Output of a DFT surrogate (not calculations)

- monoclinic Sr9Hf2Al6O22 (P21/c, No. 14), Al vacancy hopping, ion charge: 2, path: the easiest: ML-r²SCAN on a learned potential's paths migration barrier 2.27 eV
- Y3Si5 on AlN(0001): ML-DFT-r2SCAN interface energy 1.44 J/m²
- LiGaO2(010) (β-NaFeO2 structure) with a Ta(110) overlayer: ML-r²SCAN+rVV10 with HSE06 band edges electron barrier 0.88 eV
- R-3m KNdTe2(0001)/P63/mmc Li3As(0001) interface: ML-r²SCAN+rVV10 with HSE06 band edges (remark: 4f levels left out) valence offset (film less substrate) -0.93 eV
- Mg2Co2In (P4/mbm), (100) surface: ML-DFT-r2SCAN work function 3.77 eV
- monoclinic Mg7MnZn6Hg3Te17 (P21, No. 4): ML-r²SCAN+rVV10 (remark: without LO-TO splitting) top optical phonon 269 cm-1
- BaSr4Zn (P4/mmm): ML-DFT-r2SCAN energy of formation -0.06 eV/atom
- Ta6Zn5Te9O30 (C2), Zn vacancy: ML-r²SCAN with HSE06 band edges (remark: further charges may be stable) transition level above valence band (0/-1) 0.42 eV
- tetragonal Y2Ni3PtGe4 (P-4m2, No. 115): ML-DFT-r2SCAN bulk modulus 139 GPa
- amorphous 62.4Al2O3-29.1HfO2-8.5La2O3 (mol%): ML-r²SCAN+rVV10 (remark: a learned potential made the glass) formation energy -3.39 eV/atom
- amorphous Te23Al34Se33S10: ML-r²SCAN+rVV10 (remark: a learned potential made the glass) Young's modulus 30.2 GPa
- amorphous Si25Ge3S72: ML-DFT-HSE06 (remark: a learned potential made the glass) estimated gap without tail states 3.64 eV
- cubic Cu3AuAl (P213, No. 198): ML-DFT-r2SCAN energy of formation -0.17 eV/atom
- amorphous 29.6Ta2O5-22.6La2O3-21.7Y2O3-26.1TiO2 (mol%): an ML model of a learned potential density 6.09 g/cm³
- monoclinic Al4SiO8 (P21, No. 4), P-on-Si substitution (P_Si): an ML model of the study of a defect (r²SCAN+rVV10, against HSE06's band edges, with one trapped carrier's self-interaction removed) (remark: further charges may be stable) defect's formation energy in mid-gap, under the growth that favours it 0.83 eV
- monoclinic Hf2Sc3Cu6Ge (Cm, No. 8): ML-DFT-r2SCAN energy of formation -0.31 eV/atom